Approximate values: calculated results with some random noise added.

According to approximate hybrid DFT (HSE06), the pairing energy (Li<sub>Al</sub> (q = -2) + H<sub>i</sub> (q = +1) → (Li<sub>Al</sub>-H<sub>i</sub>) (q = -1), energy released on pairing) for the (Li<sub>Al</sub> + H<sub>i</sub>) complex in wurtzite aluminum nitride (P6<sub>3</sub>mc, #186) equals 2.53 eV.
The approximate DFT (r2SCAN) free energy of grain boundary segregation for Si solute in hcp Co at 850 K is -0.5 eV.
Within approximate r2SCAN+rVV10 with HSE06 band edges, the barrier height Φ<sub>Bn</sub> for P63/mcm Ti5Si3(10-10) on P63mc MgTe(11-20) (remark: this method failed a lab check: a barrier's change between two metals on one substrate) comes to 1.2 eV.
Within the approximate hybrid DFT (HSE06) approximation, the pairing energy (neutral defects, energy released on pairing) for the (O<sub>As</sub> + Se<sub>As</sub>) complex in ZB gallium arsenide (remark: the host may rearrange around O_As–Se_As(0)) takes the value about 0.92 eV.
Using approximate r2SCAN (VASP, unrelaxed), we find that the n-SBH change for the P dopant in a void of the amorphous Ti<sub>0.50</sub>(Si,Ge)0.50 contact layer on Si<sub>0.5</sub>Ge<sub>0.5</sub> (wide sample 3, site 1, coordinated by 1 Ti, 3 Ge and 3 Si) is about 0.08 eV.
What does approximate DFT (r2SCAN) give for the bulk-to-interface segregation energy ΔE<sub>seg</sub> (GaAs bulk reference) of B replacing Al or Ga at the interface of Al<sub>0.25</sub>Ga<sub>0.75</sub>As grown on GaAs(001) (1.56×10¹⁴ per cm²)? 0.05 eV.
For In replacing Al or Ga at the interface of AlN grown on GaN(0001) (2.85×10¹⁴ per cm²), the bulk-to-interface segregation energy ΔE<sub>seg</sub> (AlN bulk reference) at the approximate hybrid DFT (HSE06) level of theory is about -0.02 eV.
Question: For vacancy-assisted diffusion of substitutional Nb on Al sites in Al (aluminum) (Fm-3m, #225, fcc), what is the diffusional activation energy in approximate DFT (r2SCAN)? Answer: 2.66 eV.
The value we adopt for the approximate DFT (r2SCAN) E(impurity at interface) − E(impurity in bulk Si) of P substituting for Ge or Si at the Si<sub>0.5</sub>Ge<sub>0.5</sub>/Si(001) heterointerface (0.84×10¹⁴ per cm²) (remark: the alloy is an ordered stand-in) is about 0.0 eV.
Going by approximate hybrid DFT (HSE06), the pairing energy (neutral defects, energy released on pairing) for the (Ga<sub>Al</sub> + H<sub>i</sub>) complex in α-alumina should be about -0.1 eV.
Q: What is the approximate hybrid DFT (HSE06) pairing energy (neutral defects, energy released on pairing) for the (Ge<sub>Si</sub> + H<sub>i</sub>) complex in α-quartz silica (P3<sub>2</sub>21, #154)? A: 0.6 eV.
Next is Sn on Ga's site next to Zn on Ga's site in InGaZnO4 (P2/m, an ordered alloy), where approximate DFT (r2SCAN) puts the pairing energy (Sn<sub>Ga</sub> (q = +1) + Zn<sub>Ga</sub> (q = -1) → (Sn<sub>Ga</sub>-Zn<sub>Ga</sub>) (q = 0), energy released on pairing) at about 0.67 eV.
